Predictions of a model fitted to DFT for materials that may not exist

ML-r²SCAN+U run on Ba2SnWO6 in Fm-3m, no. 225, neutral V(W) center, tungsten chemical potential at its upper limit finished: formation energy E_f = 2.95 eV
ML-r²SCAN run on NaLiZnTe2 in P2/m, no. 10, neutral V(Te) center, tellurium chemical potential at its upper limit finished: formation energy E_f = 2.86 eV
ML-r²SCAN run on Sr2Ca3Y3Cu3 in Fdd2, no. 43, neutral V(Sr) center, strontium chemical potential at its upper limit finished: formation energy E_f = 1.29 eV
ML-r²SCAN run on BaSnRuO5 in R3m, no. 160, neutral V(O) center, oxygen chemical potential at its upper limit finished: formation energy E_f = 3.19 eV
ML-r²SCAN run on In2TeO6 in Pnnm, no. 58, neutral V(Te) center, tellurium chemical potential at its upper limit finished: formation energy E_f = 11.21 eV
ML-r²SCAN run on Sr2ScSbO6 in C2/m, no. 12, neutral V(O) center, oxygen chemical potential at its upper limit finished: formation energy E_f = 4.70 eV
ML-r²SCAN run on Ce4V4MoSO24 in I-4m2, no. 119, neutral v(O) center, oxygen chemical potential at its upper limit finished: formation energy E_f = 0.83 eV
ML-r²SCAN run on ReTcSe2S2 in P4/m, neutral Re vacancy, Re-rich finished: formation energy E_f = 3.99 eV